| Crystal | Theory | Remark | Ideal work of separation [J m-2] |
|---|---|---|---|
| NaTmS2(10-14) deposited on GaP(110) | ML-r2SCAN+rVV10 | this method failed a lab check | 0.65 |
| rhombohedral In2O3(01-12) deposited on Bi2Te3(0001) | ML-r2SCAN+rVV10 | this method failed a lab check | 0.46 |